Values estimated by a neural network for possibly hypothetical materials (not calculations)

When In0.375Al0.1875Ga0.4375As/In0.625Ga0.375As0.625P0.375 on GaSb(110) is calculated with ML-HSE06 with spin–orbit coupling (remark: this method failed a lab check), the valence-band edge of In0.375Al0.1875Ga0.4375As above that of In0.625Ga0.375As0.625P0.375 is 0.05 eV.
We ran ML-HSE06 with spin–orbit coupling on InAs1−xPx (x = 0.9375)/Al0.125Ga0.875As0.625Sb0.375 grown on InP(110) (remark: this method failed a lab check) and found that its valence-band edge of InAs0.0625P0.9375 above that of Al0.125Ga0.875As0.625Sb0.375 is -0.70 eV.
When Si1−xGex (x = 0.78125)/Si1−xSnx (x = 0.0625) grown on Si0.75Ge0.25(001) is calculated with ML-HSE06 with spin–orbit coupling (remark: this method failed a lab check), the valence-band edge of Si0.21875Ge0.78125 above that of Si0.9375Sn0.0625 is 0.57 eV.
We ran ML-HSE06 with spin–orbit coupling on GaAs1−xPx (x = 0.75)/HgxZn1−xS (x = 0.375) grown on GaAs(001) (remark: this method failed a lab check) and found that its valence-band edge of GaAs0.25P0.75 above that of Hg0.375Zn0.625S is 0.80 eV.
When Al0.3125Ga0.6875As0.125P0.875/AlxGa1−xP (x = 0.3125) grown on GaAs(001) is calculated with ML-HSE06 with spin–orbit coupling (remark: this method failed a lab check), the valence-band edge of Al0.3125Ga0.6875As0.125P0.875 above that of Al0.3125Ga0.6875P is 0.04 eV.
We ran ML-HSE06 with spin–orbit coupling on GaAs/Al0.5Ga0.5As0.75P0.25 grown on GaAs(001) (remark: this method failed a lab check) and found that its valence-band edge of GaAs above that of Al0.5Ga0.5As0.75P0.25 is 0.38 eV.
We ran ML-HSE06 with spin–orbit coupling on Si/Si0.5Ge0.4375Sn0.0625 grown on Ge(110) (remark: this method failed a lab check) and found that its valence-band edge of Si above that of Si0.5Ge0.4375Sn0.0625 is -0.29 eV.
When GaAs1−xPx (x = 0.9375)/ZnSe grown on InP(110) is calculated with ML-HSE06 with spin–orbit coupling (remark: this method failed a lab check), the valence-band edge of GaAs0.0625P0.9375 above that of ZnSe is 0.65 eV.